Estimates, from a fitted model

Each compound, then its ML-estimated formation enthalpy [eV/atom]
intermetallic RuPd: 0.07
cerium antimonide Ce5Sb3: -1.06
HB0.88N0.12: -0.23
lead tungsten sulfide PbWS4: -0.50
calcium copper lead fluoride CaCu3PbF12: -2.31
potassium rhenium sulfide KReS4: -0.67
lanthanum yttrium sulfide LaY3S6: -2.40
Cl6K2Ni: -1.42
erbium antimonide ErSb2: -0.79
NdAlFeClO4: -2.82
cerium copper nickel germanide Ce9CuNi3Ge8: -0.82
HfPt2 [P63/mmc]: -1.07
thallium chloride TlCl3: -0.82
In3Se2: -0.43
PS2: -0.31
H2Sn [I4/mmm]: 0.20
sodium samarium oxide NaSmO2: -3.03
Cd(ReTe4)2: -0.06
Ba(HS)2 [P-3m1]: -1.14
cesium potassium lanthanum fluoride Cs2KLaF6: -3.55
NdSeF: -3.16
Cs3K(CrO4)2: -2.12
rubidium cesium bromide Rb0.27Cs0.73Br: -2.09
potassium gallium lead bromide K2Ga6PbBr18: -1.18
MnNb2(H4O3)6: -1.35
intermetallic Ta11Pt: -0.16
K3BeH5: -0.33
cesium silver fluoride Cs2AgF3: -2.26
Sr4Sb2O9: -2.66
Sm2GeTeO4: -2.80
sodium manganese oxide NaMnO4: -1.36
sodium gallium ruthenium hydride Na10GaRu3H25: -0.23